Neural-network predictions (not simulated directly):

compound	symmetry	system	functional	ΔE for site exchange of a nearby atom pair [eV]
MgGeP	P-62m	Mg and Ge on each other's sites, charge: 0	ML-DFT (r2SCAN)	1.2